# Learned estimates of DFT results for real and hypothetical materials (not calculations)

AgNb₄O₉(AsO₄) (Cmcm, No. 63) was studied in ML-DFT-r2SCAN, where its electron effective mass m* equals 1.2 mₑ.
a-As–Sb–Te–Se (4 at.% As, 31 at.% Sb, 14 at.% Te and 51 at.% Se) was studied in ML-DFT-r2SCAN (remark: a learned potential made the glass), where its dielectric constant κ (static) equals 30.
Within ML-HSE06 + spin-orbit coupling, the junction between Zn₀.₂₅Mg₀.₇₅S₀.₉₃₇₅Se₀.₀₆₂₅ and Ge₀.₅Si₀.₅ grown on Ge(110) (remark: this method failed a lab check) is found to have a conduction band offset of Si₀.₅Ge₀.₅ with respect to Zn₀.₂₅Mg₀.₇₅S₀.₉₃₇₅Se₀.₀₆₂₅ of -0.3 eV.
YCdNbGa2 (I-4m2) was studied in ML-DFT-r2SCAN, where its bulk modulus equals 99 GPa.
Within ML-DFT-HSE06, a palladium-on-sulfur substitution in Al₄(As₂S₆)₃ (Pbcm, No. 57) (remark: further charges may be stable) is found to have a (0/+) defect level above the top of the valence band of 0.7 eV.
Na vacancy in NaInS2 (Pna21) was studied in ML-DFT-HSE06 (remark: further charges may be stable), where its (-/0) defect level above the top of the valence band equals 0.7 eV.
Within ML-r2SCAN+U, Mn₂CrGaMo₂F₁₂ (P3m1, No. 156) (remark: without LO-TO splitting) is found to have a highest-frequency Γ mode without LO–TO splitting of 577 cm⁻¹.
the C₁₄H₆Dy₂K₂O₁₈(010) surface (P1̄, No. 2) (from the bulk band edges) was studied in ML-DFT-HSE06 (remark: 4f levels left out), where its IP equals 6.9 eV.
A neutral vacant magnesium site in Mg₁₄CrCu (P6̄m2, No. 187) (Mg-rich limit) was studied in ML-r2SCAN+rVV10, where its ΔE_f equals 0.6 eV.
Within an ML model of the study of adsorption in HSE06+D4 (starting from r2SCAN's structures), the (100) surface of NdCoSi3 (I4mm) is found to have an energy of adsorption of NH₃ from the D4-corrected HSE06 hybrid functional of -1.2 eV.
the CaAl₂/InAlAs₂ (001) contact was studied in ML-DFT-r2SCAN, where its specific interfacial energy equals -0.2 J/m2.
Within ML-DFT-r2SCAN, crystalline Zr3HfC4 on amorphous Al2O3 with 7 O/nm² between them (remark: a learned potential made the glass; this method failed a lab check) is found to have an effective work function of 4.2 eV.
Within ML-r2SCAN+rVV10, Cs₄HBrCl₂ (P2/m, No. 10) is found to have an effective mass (holes) of 12 mₑ.
Within ML-r2SCAN with HSE06's shift, a-Ge-Y-O-N (cation ratio Ge:Y = 98:2, N/(N+O) = 0.06) (remark: a learned potential made the glass; this method failed a lab check) is found to have a predicted Tauc gap of 4.4 eV.
the cubic CdSe (110)/CuAlTe₂ (110) heterojunction was studied in ML-r2SCAN+rVV10 with HSE06 band edges, where its valence band offset of CdSe with respect to CuAlTe₂ equals -0.9 eV.
Within ML-DFT-HSE06, Ba₃Mg₁₃Zn₁₀Te₁₄As₈ (P2₁/c, No. 14) is found to have an electronic part of the relative permittivity (ε_el) of 7.5.